Y3Si5 deposited on 4H-SiC (000-1) by ML-DFT-r2SCAN → specific interfacial energy 1.61 J/m^2